A fitted model's guesses for materials that may not exist (not calculations)

When a Cr substitutional on Ga in BaGa2Si2O8 in C2/c is calculated with ML-r²SCAN with HSE06 band edges (remark: further charges may be stable), the donor level (1+/0) above Ev is 3.30 eV.